At the ML-r2SCAN level, In<sub>4</sub>SnPt<sub>2</sub>Rh<sub>2</sub> (space group Cmcm) shows a figure of merit ρλ along the optimal transport axis of 12.4 ×10⁻¹⁶ Ω m².
At the ML-r2SCAN level, Y<sub>3</sub>ZnNiAu<sub>2</sub>In<sub>2</sub> (space group Amm2) shows a figure of merit ρλ along the optimal transport axis of 9.0 ×10⁻¹⁶ Ω m².
According to ML-r2SCAN, MgInSc<sub>2</sub> (space group P4/mmm) has a figure of merit ρλ along the optimal transport axis of 17.5 ×10⁻¹⁶ Ω m².
At the ML-r2SCAN level, SrCoGaGe<sub>2</sub> (space group P4/mbm) shows a figure of merit ρλ along the optimal transport axis of 19.9 ×10⁻¹⁶ Ω m².
According to ML-r2SCAN, Ti2MnRu7 (space group P-62m) has a figure of merit ρλ along the optimal transport axis of 9.2 ×10⁻¹⁶ Ω m².
According to ML-r2SCAN+rVV10, HgSBi<sub>2</sub> (space group R-3m) has a figure of merit ρλ along the optimal transport axis of 18.4 ×10⁻¹⁶ Ω m².
According to ML-r2SCAN+rVV10, SrScBi (space group I4/mmm) has a figure of merit ρλ along the optimal transport axis of 28.4 ×10⁻¹⁶ Ω m².
According to ML-r2SCAN, LaHf2Ni (space group Cmcm) has a figure of merit ρλ along the optimal transport axis of 12.7 ×10⁻¹⁶ Ω m².
According to ML-r2SCAN, Ru2AgZn9 (space group P4/mmm) has a figure of merit ρλ along the optimal transport axis of 13.5 ×10⁻¹⁶ Ω m².
According to ML-r2SCAN, Pt<sub>5</sub>Si<sub>2</sub> (space group P4/mmm) has a figure of merit ρλ along the optimal transport axis of 25.5 ×10⁻¹⁶ Ω m².
At the ML-r2SCAN level, ZrHfSc (space group P2<sub>1</sub>/m) shows a figure of merit ρλ along the optimal transport axis of 14.0 ×10⁻¹⁶ Ω m².
According to ML-r2SCAN, Zr<sub>7</sub>Zn<sub>3</sub>Pd<sub>3</sub>Pt<sub>3</sub>Au<sub>3</sub> (space group P4/nmm) has a figure of merit ρλ along the optimal transport axis of 15.0 ×10⁻¹⁶ Ω m².
At the ML-r2SCAN level, TePt<sub>4</sub> (space group I4/m) shows a figure of merit ρλ along the optimal transport axis of 12.3 ×10⁻¹⁶ Ω m².
According to ML-r2SCAN, CaAg<sub>3</sub>Mo<sub>3</sub> (space group P2<sub>1</sub>/m) has a figure of merit ρλ along the optimal transport axis of 13.6 ×10⁻¹⁶ Ω m².
According to ML-r2SCAN, V4Rh5In (space group P4/mmm) has a figure of merit ρλ along the optimal transport axis of 9.3 ×10⁻¹⁶ Ω m².
According to ML-r2SCAN, Ni<sub>8</sub>SbP<sub>2</sub> (space group C2/m) has a figure of merit ρλ along the optimal transport axis of 11.0 ×10⁻¹⁶ Ω m².